Ru (10-11) [P63/mmc]/GaSb (110) [F-43m] contact | ML-r2SCAN+rVV10 with HSE06 band edges (remark: this method failed a lab check) | Ec − EF at the interface 0.3 eV
V3B4 (001) [Immm]/InSb (111)A [F-43m] contact | ML-r2SCAN+rVV10 with HSE06 band edges (remark: this method failed a lab check) | Ec − EF at the interface -0.1 eV